Machine-learning estimates, not calculations

* tetragonal germanium dioxide, complex of a lithium-for-germanium substitution and a lithium-for-germanium substitution: ML-estimated HSE06 hybrid DFT (remark: shallow levels aren't counted) transition level below conduction band (-4/-5) 0.93 eV
* fluorite ceria, complex of a zirconium-for-cerium substitution and a missing oxygen atom: surrogate HSE06 hybrid DFT binding energy (positive if they attract) (Zr_Ce(0) + v_O(+1) → Zr_Ce–v_O(+1)) 0.39 eV
* cubic diamond (carbon), complex of substitutional oxygen and an interstitial nickel atom: estimated HSE06 hybrid DFT binding energy (positive if they attract) (O_C(0) + Ni_i(0) → O_C–Ni_i(0)) 2.72 eV
* β-silicon nitride, complex of a phosphorus-for-nitrogen substitution and a scandium-for-silicon substitution: surrogate HSE06 hybrid DFT (remark: shallow levels aren't counted) transition level above valence band (+3/+1) 0.92 eV
* GaN (gallium nitride), complex of a strontium-for-gallium substitution and a missing nitrogen atom: surrogate HSE06 hybrid DFT (remark: shallow levels aren't counted) transition level above valence band (+2/0) 1.04 eV
* monoclinic hafnium oxide, complex of a rhenium-for-hafnium substitution and an interstitial iron atom: ML-predicted HSE06 hybrid DFT binding energy (positive if they attract) (Re_Hf(0) + Fe_i(0) → Re_Hf–Fe_i(0)) 0.56 eV
* SnO2 (tin dioxide) (#136), vacancy-assisted diffusion of substitutional beryllium on tin sites, rutile, charge state -6: surrogate r2SCAN meta-GGA migration barrier 1.92 eV
* Ir (Fm-3m), Zn migration by the vacancy mechanism, fcc, on Ir's site, paired with a vacancy of Ir: surrogate r2SCAN meta-GGA migration barrier 2.37 eV